Estimated by a model fitted to DFT

Crystal; Theory; Remark; Result
triclinic Mg₂V₂O₇ (010)/tetragonal RbAlF₄ (001) interface; surrogate r2SCAN+rVV10; -; work per unit area to separate the interface into two free surfaces 0.15 J/m²
P63/mmc ScAl3C3(0001) on R-3m CuAlO2(11-20); surrogate r2SCAN+rVV10; -; work per unit area to separate the interface into two free surfaces 1.56 J/m²
cubic SrTl (110)/cubic Au (100) interface; surrogate r2SCAN+rVV10; -; work per unit area to separate the interface into two free surfaces 2.31 J/m²
orthorhombic AuSn₄ (001)/cubic CsPbF₃ (100) interface; surrogate r2SCAN+rVV10; this method failed a lab check: work of separation; work per unit area to separate the interface into two free surfaces 0.39 J/m²
hexagonal Zr₂InN (0001)/cubic HfIr₃ (100) interface; surrogate r2SCAN+rVV10; -; work per unit area to separate the interface into two free surfaces 6.49 J/m²
orthorhombic Ag₂GeS₃ (100)/hexagonal MoTe₂ (0001) interface; surrogate r2SCAN+rVV10; -; work per unit area to separate the interface into two free surfaces 0.33 J/m²
hexagonal Mg (101̄1)/orthorhombic TiB (001) interface; surrogate r2SCAN+rVV10; -; work per unit area to separate the interface into two free surfaces 2.96 J/m²
hexagonal Hf (0001)/cubic TiC (100) interface; surrogate r2SCAN+rVV10; -; work per unit area to separate the interface into two free surfaces 3.7 J/m²
tetragonal NbPd₃ (001)/tetragonal InGaAs₂ (001) [zincblende (100)] interface; surrogate r2SCAN+rVV10; this method failed a lab check: work of separation; work per unit area to separate the interface into two free surfaces 2.6 J/m²
tetragonal Hf₂Si (101)/orthorhombic TaNi₃ (001) interface; surrogate r2SCAN+rVV10; -; work per unit area to separate the interface into two free surfaces 4.41 J/m²
P3121 IrGe4(10-11) on Fm-3m Pd(100); surrogate r2SCAN+rVV10; -; work per unit area to separate the interface into two free surfaces 3.44 J/m²
hexagonal TaB₂ (101̄1)/cubic ZnGa₂O₄ (110) interface; surrogate r2SCAN+rVV10; this method failed a lab check: work of separation; work per unit area to separate the interface into two free surfaces 1.46 J/m²
monoclinic TaS₃ (102̄)/orthorhombic TaNi₃ (100) interface; surrogate r2SCAN+rVV10; -; work per unit area to separate the interface into two free surfaces 2.08 J/m²
Li(110) on BN(0001) (layered boron nitride structure); surrogate r2SCAN+rVV10; this method failed its lab check; reversible work per unit area to separate the interface into two free surfaces 0.2 J/m²
tetragonal IrO₂ (101)/cubic ThGe (100) interface; surrogate r2SCAN+rVV10; -; work per unit area to separate the interface into two free surfaces 3.48 J/m²
orthorhombic ZrPtGe (001)/tetragonal Ni₃P (110) interface; surrogate r2SCAN+rVV10; -; work per unit area to separate the interface into two free surfaces 2.81 J/m²